# Surrogate-model predictions for real and hypothetical materials (not first-principles results)

amorphous Ge70Sn21As9 oxide
functional: ML-r2SCAN+rVV10
remark: a learned potential made the glass
ΔE$_{form}$: -1.67 eV per atom

melt-quenched amorphous Mg$_{0.71}$Ti$_{0.21}$Hf$_{0.08}$O$_{1.07}$N$_{0.15}$
functional: ML-r2SCAN+rVV10
remark: a learned potential made the glass
ΔE$_{form}$: -2.86 eV per atom

melt-quenched amorphous Sr$_{0.64}$Ti$_{0.36}$O$_{0.53}$N$_{0.55}$
functional: ML-r2SCAN+rVV10
remark: a learned potential made the glass
ΔE$_{form}$: -2.24 eV per atom

a-Fe$_{52}$Co$_{24}$W$_{12}$P$_{12}$ (at.%)
functional: ML-r2SCAN
remark: a learned potential made the glass
ΔE$_{form}$: 0.04 eV per atom

a-Zn$_{85}$As$_{15}$ (at.%)
functional: ML-r2SCAN+rVV10
remark: a learned potential made the glass
ΔE$_{form}$: 0.05 eV per atom

amorphous Ti42La32Hf26 oxide
functional: ML-r2SCAN+rVV10
remark: a learned potential made the glass
ΔE$_{form}$: -3.62 eV per atom

melt-quenched amorphous As$_{13}$Te$_{28}$Se$_{59}$ (at.%)
functional: ML-r2SCAN+rVV10
remark: a learned potential made the glass
ΔE$_{form}$: 0.07 eV per atom

amorphous B45Hf31Ba13Al11 oxide
functional: ML-r2SCAN+rVV10
remark: a learned potential made the glass
ΔE$_{form}$: -3.16 eV per atom

melt-quenched amorphous B$_{51}$H$_{29}$N$_{14}$C$_6$ (ρ = 1.741 g/cm³)
functional: ML-r2SCAN+rVV10
remark: a learned potential made the glass
ΔE$_{form}$: -0.23 eV per atom

melt-quenched amorphous In$_2$O$_3$–SnO$_2$–ZnO (37 mol% In$_2$O$_3$, 31.5 mol% SnO$_2$, 31.5 mol% ZnO)
functional: ML-r2SCAN+rVV10
remark: a learned potential made the glass
ΔE$_{form}$: -1.73 eV per atom

melt-quenched amorphous Ga$_8$Ge$_{39}$Si$_6$Te$_{47}$ (at.%)
functional: ML-r2SCAN+rVV10
remark: a learned potential made the glass
ΔE$_{form}$: 0.01 eV per atom

melt-quenched amorphous W$_{64}$Al$_8$N$_{28}$ (at.%)
functional: ML-r2SCAN
remark: a learned potential made the glass
ΔE$_{form}$: 0.04 eV per atom

melt-quenched amorphous (SiO$_2$)$_{0.718}$(P$_2$O$_5$)$_{0.167}$(Ta$_2$O$_5$)$_{0.115}$
functional: ML-r2SCAN+rVV10
remark: a learned potential made the glass
ΔE$_{form}$: -2.77 eV per atom

amorphous Zn42Sn35Nb23 oxide
functional: ML-r2SCAN+rVV10
remark: a learned potential made the glass
ΔE$_{form}$: -2.02 eV per atom

amorphous Sn89Nd11 oxide
functional: ML-r2SCAN+rVV10
remark: a learned potential made the glass
ΔE$_{form}$: -1.93 eV per atom

amorphous Si63Sc30Sn7 oxide
functional: ML-r2SCAN+rVV10
remark: a learned potential made the glass
ΔE$_{form}$: -3.07 eV per atom

amorphous Hf42Fe34Si24 oxide
functional: ML-r2SCAN+rVV10
remark: a learned potential made the glass
ΔE$_{form}$: -3.07 eV per atom

melt-quenched amorphous Se$_{73}$S$_{27}$ (at.%)
functional: ML-r2SCAN+rVV10
remark: a learned potential made the glass
ΔE$_{form}$: 0.10 eV per atom

a-W$_{59}$Cu$_{28}$Ni$_{13}$ (at.%)
functional: ML-r2SCAN
remark: a learned potential made the glass
ΔE$_{form}$: 0.38 eV per atom

amorphous W52In38Zn10 oxide
functional: ML-r2SCAN+rVV10
remark: a learned potential made the glass
ΔE$_{form}$: -2.09 eV per atom

amorphous Ga27In25Ge5Si43
functional: ML-r2SCAN+rVV10
remark: a learned potential made the glass
ΔE$_{form}$: 0.07 eV per atom

amorphous Ga57Ti26W17 oxide
functional: ML-r2SCAN+rVV10
remark: a learned potential made the glass
ΔE$_{form}$: -2.37 eV per atom

melt-quenched amorphous Sr$_{0.72}$B$_{0.28}$O$_{0.06}$N$_{0.72}$
functional: ML-r2SCAN+rVV10
remark: a learned potential made the glass
ΔE$_{form}$: -1.49 eV per atom

amorphous Mg42Y42Co9Ti7 oxide
functional: ML-r2SCAN+rVV10
remark: a learned potential made the glass
ΔE$_{form}$: -3.28 eV per atom

amorphous Si91Ca9 oxynitride with 30% N
functional: ML-r2SCAN+rVV10
remark: a learned potential made the glass
ΔE$_{form}$: -2.35 eV per atom

melt-quenched amorphous (SnO$_2$)$_{0.324}$(In$_2$O$_3$)$_{0.156}$(ZnO)$_{0.277}$(TiO$_2$)$_{0.243}$
functional: ML-r2SCAN+rVV10
remark: a learned potential made the glass
ΔE$_{form}$: -2.09 eV per atom

amorphous Si56Mg29Y15 oxide
functional: ML-r2SCAN+rVV10
remark: a learned potential made the glass
ΔE$_{form}$: -3.13 eV per atom

melt-quenched amorphous ZrO$_2$–HfO$_2$–Al$_2$O$_3$ (83.7 mol% ZrO$_2$, 14.3 mol% HfO$_2$, 2 mol% Al$_2$O$_3$)
functional: ML-r2SCAN+rVV10
remark: a learned potential made the glass
ΔE$_{form}$: -3.66 eV per atom

melt-quenched amorphous (Ga$_2$O$_3$)$_{0.467}$(GeO$_2$)$_{0.361}$(In$_2$O$_3$)$_{0.172}$
functional: ML-r2SCAN+rVV10
remark: a learned potential made the glass
ΔE$_{form}$: -1.89 eV per atom

amorphous Si71Mg29 oxynitride with 20% N
functional: ML-r2SCAN+rVV10
remark: a learned potential made the glass
ΔE$_{form}$: -2.55 eV per atom

melt-quenched amorphous SnO$_2$–Al$_2$O$_3$ (89.5 mol% SnO$_2$, 10.5 mol% Al$_2$O$_3$)
functional: ML-r2SCAN+rVV10
remark: a learned potential made the glass
ΔE$_{form}$: -1.97 eV per atom

melt-quenched amorphous Ge$_{12}$Si$_6$Te$_{72}$S$_{10}$ (at.%)
functional: ML-r2SCAN+rVV10
remark: a learned potential made the glass
ΔE$_{form}$: 0.00 eV per atom